Estimated by a model fitted to DFT

* hexagonal Ti<sub>2</sub>AlN(10-10)/rhombohedral RbLuS<sub>2</sub>(0001) interface: estimated r²SCAN+rVV10 (remark: this method failed a lab check: work of separation) work of separation 0.23 J/m²